Surrogate-model predictions

Calculations on the NbB(010) [Cmcm]/Hf$_{3}$AlN(001) [Cmcm] interface with estimated r2SCAN+rVV10 yield a work of separation of 4.3 J/m².
Calculations on the SiSe$_{2}$(110) [Ibam]/Ta$_{3}$N$_{5}$(001) [Cmcm] interface with estimated r2SCAN+rVV10 yield a work of separation of 0.4 J/m².
Calculations on B-terminated AlB$_{2}$(0001) with a La(001) overlayer with estimated r2SCAN+rVV10 (remark: this method has passed no lab check, and failed one on pairs that react) yield a work of separation of 3.5 J/m².
With estimated r2SCAN+rVV10, we obtain for TeO$_{2}$(101) with a RuAl(110) overlayer (remark: this method failed a lab check: a work of adhesion's change between two substrates) a work of separation of 1.3 J/m².
With estimated r2SCAN+rVV10, we obtain for P63/mcm Zr5Si3(10-10) on I-42d ZnSiAs2(110) (remark: this method failed a lab check: work of separation) a work of separation of 2.7 J/m².
With estimated r2SCAN+rVV10, we obtain for the ZrO$_{2}$(101) [P4$_{2}$/nmc]/ZrS$_{2}$(0001) [P$\bar{3}$m1] interface a work of separation of 0.5 J/m².
Calculations on the Si(100) [Fd$\bar{3}$m]/Ag$_{2}$BaS$_{2}$(0001) [P$\bar{3}$m1] interface with estimated r2SCAN+rVV10 yield a work of separation of 1 J/m².
With estimated r2SCAN+rVV10, we obtain for the Zr(10$\bar{1}$1) [P6$_{3}$/mmc]/CuAl$_{2}$(211) [I4/mcm] interface a work of separation of 3.4 J/m².
With estimated r2SCAN+rVV10, we obtain for the InNbO$_{4}$(110) [P2/c]/GdAlO$_{3}$(100) [Pnma] interface a work of separation of 1.9 J/m².
Calculations on Im-3m Ta(110) on P42/nmc HfO2(001) with estimated r2SCAN+rVV10 (remark: this method failed a lab check: work of separation) yield a work of separation of 2.3 J/m².
Calculations on Fd-3m LaNi2(111) on Pm-3m TmAu(100) with estimated r2SCAN+rVV10 yield a work of separation of 2.7 J/m².
With estimated r2SCAN+rVV10, we obtain for Pm-3m YAg(111) on P4/nmm ZrS(001) a work of separation of 1.2 J/m².
Calculations on the Ag$_{3}$Sn(001) [Pmmn]/VTc(110) [Pm$\bar{3}$m] interface with estimated r2SCAN+rVV10 yield a work of separation of 3 J/m².
With estimated r2SCAN+rVV10, we obtain for Pm-3m TiIr3(100) on I41/amd YSi2(001) a work of separation of 6.7 J/m².
With estimated r2SCAN+rVV10, we obtain for the FeB(210) [Pnma]/ThN(100) [Fm$\bar{3}$m] interface a work of separation of 2.5 J/m².
Calculations on the NbIr(110) [P4/mmm]/Sn(101) [I4$_{1}$/amd] interface with estimated r2SCAN+rVV10 yield a work of separation of 3.1 J/m².
Calculations on TiAl-terminated Ti$_{3}$AlC(111) with a Pd(001) overlayer with estimated r2SCAN+rVV10 (remark: this method has passed no lab check, and failed one on pairs that react) yield a work of separation of 5.2 J/m².
With estimated r2SCAN+rVV10, we obtain for the YSe(100) [Fm$\bar{3}$m]/NbGe$_{2}$(10$\bar{1}$0) [P6$_{2}$22] interface a work of separation of 1.9 J/m².
With estimated r2SCAN+rVV10, we obtain for the ZrO$_{2}$(100) [P4$_{2}$/nmc]/SrBi$_{2}$O$_{4}$(100) [C2/m] interface a work of separation of 0.9 J/m².
Calculations on Fm-3m Pt(100) on R-3m RbHoO2(10-11) with estimated r2SCAN+rVV10 (remark: this method failed a lab check: work of separation) yield a work of separation of 0.8 J/m².
Calculations on the Ti$_{3}$O(0001) [P$\bar{3}$1c]/TiN(100) [Fm$\bar{3}$m] interface with estimated r2SCAN+rVV10 yield a work of separation of 3.2 J/m².
Calculations on the Ir(100) [Fm$\bar{3}$m]/NdMg$_{2}$(100) [Fd$\bar{3}$m] interface with estimated r2SCAN+rVV10 yield a work of separation of 4.4 J/m².
With estimated r2SCAN+rVV10, we obtain for the Nb$_{5}$Ge$_{3}$(110) [I4/mcm]/Mo$_{3}$Te$_{4}$(01$\bar{1}$2) [R$\bar{3}$] interface a work of separation of 2 J/m².
With estimated r2SCAN+rVV10, we obtain for the BaZrO$_{3}$(110) [Pm$\bar{3}$m]/SiO$_{2}$(01$\bar{1}$1) [P3$_{2}$21] interface a work of separation of 2.5 J/m².